Task: estimate the ML-r2SCAN with HSE06 band edges result for the point defect V_Fe in tetragonal MgFe2As2 in P42/nmc (growth conditions giving the lowest defect formation energy) (remark: further charges may be stable).
Answer: energy of formation for net charge +1 with the electron chemical potential at the VBM 0.70 eV

Q: What does ML-DFT-r2SCAN give for orthorhombic CuMnGeS4 in Imma?
A: The electrical resistivity times electron MFP is 39.3 ×10⁻¹⁶ Ω m².

Q: What does ML-DFT-r2SCAN give for orthorhombic Hf3Ti2Cu3 in Immm?
A: The absorption cross section per unit volume of a small sphere in water from 700 to 1350 nm is 4.97 μm²/μm³.

Task: estimate the ML-r2SCAN and r2SCAN+rVV10 result for monoclinic C13H22O2 in Cc.
Answer: n 1.583

Q: What does ML-r2SCAN shifted to the HSE06 gap give for Ca3Tc2Rh6O16 in I4/mmm?
A: The photon energy at which the direct absorption coefficient reaches 10 μm⁻¹ is 2.66 eV.

Task: estimate the ML-DFT-r2SCAN result for HfPt5Ga2 in I4/mmm.
Answer: rms band velocity at the Fermi level 5.68 ×10⁵ m/s

Q: What does ML-DFT-r2SCAN give for monoclinic Sr4MnNb2W in C2/m?
A: The lowest plasmon frequency is 9.3 eV.

Q: What does ML-r2SCAN with HSE06's shift give for a-(SiO2)0.742(La2O3)0.189(B2O3)0.069 (remark: a learned potential made the glass; this method failed a lab check)?
A: The index of refraction at 633 nm is 1.684.